Machine-learning estimates for materials that may not exist (not simulated directly).

We ran ML-r2SCAN+rVV10 on Na and Cd on each other's sites in NaCdBSe3 (P-1) (charge: 0) and found that its formation energy of a pair of neighbouring anti-site defects is 0.72 eV.